Surrogate-model predictions

formula & space group & case & theory & binding energy (positive if they attract) (Fermi level at the host's own trapped hole's level) [eV] \\
\hline
monoclinic HfO2 & P21/c & vacancy of O next to interstitial N & ML-HSE06 hybrid DFT & -0.52 \\